Surrogate-model predictions

{"compound": "zinc-blende SiGe", "space_group": "F-43m", "system": "P on Ge's site next to Pd on Si's site, an ordered alloy", "method": "ML-estimated DFT-HSE06", "binding energy Eb for P_{Ge}• + Pd_{Si}′ ⇌ (P_{Ge}-Pd_{Si})× (positive = bound) [eV]": 0.77}
{"compound": "monoclinic gallium sesquioxide", "system": "pair made of a nickel interstitial defect and substitutional aluminum on the gallium site", "method": "estimated DFT-HSE06", "binding energy Eb for Al_{Ga}× + Ni_{i}× ⇌ (Al_{Ga}-Ni_{i})× (positive = bound) [eV]": 0.05}
{"compound": "wurtzite AlN", "space_group": "P63mc", "system": "Re on Al's site next to Si on Al's site", "method": "estimated DFT-HSE06", "binding energy Eb for Re_{Al}••• + Si_{Al}• ⇌ (Re_{Al}-Si_{Al})•••• (positive = bound) [eV]": -1.71}
{"compound": "tetragonal strontium titanium trioxide", "space_group": "I4/mcm", "system": "pair made of substitutional scandium on the titanium site and substitutional arsenic on the strontium site", "method": "ML-DFT-HSE06", "remark": "shallow levels aren't counted", "(0/2-) defect level above the top of the valence band [eV]": 2.82}
{"compound": "HfZrO4", "space_group": "Pc", "system": "Ca on Hf's site next to Si on Zr's site, an ordered alloy", "method": "surrogate DFT-HSE06", "remark": "shallow levels aren't counted", "(0/2-) defect level below the bottom of the conduction band [eV]": 4.12}
{"compound": "monoclinic ZrO2", "space_group": "P21/c", "system": "P on O's site next to Si on Zr's site", "method": "ML-estimated DFT-HSE06", "remark": "shallow levels aren't counted", "(3+/-) defect level above the top of the valence band [eV]": 2.83}
{"compound": "tetragonal germanium(IV) oxide", "system": "pair made of a hydrogen interstitial defect and substitutional strontium on the germanium site", "method": "ML-estimated DFT-HSE06", "binding energy Eb for EF at the VBM (positive = bound) [eV]": 0.21}
{"compound": "zinc monoxide (ZnO)", "system": "pair made of substitutional tin on the zinc site and substitutional iodine on the oxygen site", "method": "surrogate DFT-HSE06", "remark": "shallow levels aren't counted", "(3+/2+) defect level above the top of the valence band [eV]": 1.97}
{"compound": "m-hafnium(IV) oxide", "system": "pair made of an oxygen self-interstitial and a hafnium antisite on the oxygen site", "method": "surrogate DFT-HSE06", "remark": "shallow levels aren't counted", "(0/-) defect level above the top of the valence band [eV]": 4.42}
{"compound": "monoclinic indium gallium zinc oxide (InGaZnO4)", "space_group": "P2/m", "system": "pair made of substitutional zirconium on the indium site and substitutional barium on the zinc site, ordered alloy", "method": "ML-DFT-HSE06", "binding energy Eb for EF at the VBM (positive = bound) [eV]": -0.17}
{"compound": "2H-moly disulfide", "space_group": "P63/mmc", "system": "pair made of a hydrogen interstitial defect and substitutional lithium on the molybdenum site", "method": "ML-estimated DFT-HSE06", "binding energy Eb for EF at the CBM (positive = bound) [eV]": 1.32}
{"compound": "cubic zinc monosulfide", "system": "pair made of a chromium interstitial defect and a carbon interstitial defect", "method": "estimated DFT-HSE06", "binding energy Eb for C_{i}• + Cr_{i}• ⇌ (C_{i}-Cr_{i})•• (positive = bound) [eV]": 0.91}